Calculated results with some random noise added

According to approximate HSE06, a complex of an interstitial F atom and Sn occupying one Hf site at nearest-neighbour separation in monoclinic HfO2 (P21/c) (remark: Sn_Hf–F_i can rearrange into a lower defect) has a transition level above valence band (-1/-3) of 4.39 eV.